crystal & symmetry & theory & remark & result \\
\hline
amorphous As33In13S54 & - & ML-r2SCAN+rVV10 & a learned potential made the glass & Young's modulus 23.7 GPa \\
Ti5BSb3 & P63/mcm & ML-r2SCAN & - & bulk modulus 126 GPa \\
interface of In0.625Ga0.375P0.1875Sb0.8125 with In0.5625Ga0.4375As0.5Sb0.5 (substrate: InP(001)) & - & ML-HSE06 with spin–orbit coupling & this method failed a lab check & hole barrier from the first layer into the second 0.28 eV \\
Sr9Sn3N2 & P-3m1 & ML-PBEsol & - & shear modulus 22.9 GPa \\